We used a machine-learned model to estimate what the named method would give for every value below; these are not calculations or measurements. Some random noise has been added.

The entry for MgB-ended MgB2(10-14) (aluminium diboride structure) covered first with O at an areal density of 2.9 nm^-2 and then with Bi(0001) (remark: not checked against measurements) records the estimated r2SCAN relaxed separation energy per unit area as 0.46 J/m2.
System: Cu occupying one W site adjacent to substitutional Pd on the W site in bulk 2H-WS2; functional: estimated HSE06; pair dissociation energy (energy needed to split the neutral pair into isolated neutral defects): 0.85 eV.
In estimated r2SCAN+rVV10, the work of adhesion (energy per area to part the interface into relaxed surfaces, leaving the impurity where the energy is lower) associated with the Ru(0001)-on-spinel-type MgGa2O4(001) interface carrying S at an areal density of 9.4 nm^-2 (remark: this method failed a lab check: a work of adhesion's change between two substrates) is about 0.44 J/m².
Entry for the vacancy-dopant cluster B2CV in Ge (Fd-3m): estimated HSE06 total binding energy (neutral cluster relative to all its separate neutral parts, positive if bound) = 0.0 eV.
The short answer is that the estimated r2SCAN segregation energy (negative when the best interface site is more stable than a site inside the semiconductor) for B occupying one Si site at the boundary between Si(110) and a film of ErSi (remark: an idealized interface) is -0.77 eV.
Question: For the Ag(001)/Sr-ended SrHfO3(010) (orthorhombic perovskite structure) junction incorporating 10.5 atoms of B per square nanometre (remark: not checked against measurements), what is the interfacial work of separation in estimated r2SCAN? Answer: 1.1 J/m2.
Checked the estimated r2SCAN segregation energy for one Ti atom in an interstitial position at an interface site in the ScSb (relaxed from COD 1527139)/Si(001) stack (remark: an idealized interface) and got -1.1 eV.
For Pt on the Ge sublattice in the first coordination shell of H substituting for Si in SiGe (remark: all defects neutral), the pair binding energy at the estimated HSE06 level of theory is about 1.74 eV.
Turning to a single Ag interstitial trapped at the Hf monovacancy in monoclinic HfO2, the estimated HSE06 binding energy (neutral pair relative to its separate neutral parts, positive if bound) amounts to about 7.71 eV.
The table lists the estimated HSE06 binding energy (cost of moving the two defects far apart, all species neutral) for substitutional O next to substitutional Au on the C site in C (Fd-3m) as 6.01 eV.
At the estimated HSE06 level, the binding energy for the 1NN complex of the P_O substitutional defect with Si at a site normally held by O in monoclinic HfO2 (remark: all defects neutral) is about 0.8 eV.
For the trap binding energy (last interstitial only, all species neutral, positive if trapped) for the complex formed when an extra Al atom between lattice sites joins the vacancy-dopant cluster N3V in Ge, the estimated HSE06 value is 3.86 eV.
